| Formula | Symmetry | Functional | Remark | Result |
|---|---|---|---|---|
| amorphous Ta54B19Ca16Ni11 oxide | - | ML-r2SCAN+rVV10 | a learned potential made the glass | formation energy -2.93 eV/atom |
| Mg2AlAsN4 | I-4 | ML-HSE06 | - | predicted band gap 4.35 eV |
| GeF4 | P21/m, monoclinic | ML-r2SCAN | - | predicted band gap 5.88 eV |
| YAlF6 | Cm, monoclinic | ML-HSE06 | - | predicted band gap 9.76 eV |
| amorphous Zr0.8Si0.2O1.71N0.19 on monolayer MoS2 | - | ML-r2SCAN with hybrid band edges | a learned potential made the glass; this method failed a lab check | electron barrier 1.82 eV |
| ScRh3 on Si(111) | - | ML-r2SCAN | - | interface energy -1.80 J/m² |
| HfGe on top of 3C-SiC (001) | - | ML-r2SCAN with HSE06 band edges | this method failed a lab check | electron barrier 0.35 eV |
| P21/m Zn3Mo2O9(001) on P-6m2 InSe(0001) | - | ML-r2SCAN+rVV10 | this method failed a lab check | work of separation 0.31 J/m² |
| Rh3Pb on amorphous HfO2 | - | ML-r2SCAN | a learned potential made the glass; this method failed a lab check | effective work function 4.44 eV |
| YSc(PO4)2 | I-4m2, tetragonal | ML-r2SCAN | - | predicted band gap 5.12 eV |
| NbO(PO4) | Fdd2, orthorhombic | ML-r2SCAN | - | static dielectric constant 15.1 |
| Na2YZr2MnSbSe9 | P-1, triclinic | ML-r2SCAN+rVV10 | - | predicted band gap 1.01 eV |